Estimated by a model fitted to DFT

ML-r²SCAN+rVV10 gives I41md NbP(001) with an Im-3m Nb(100) overlayer a work of separation of 6.1 J/m².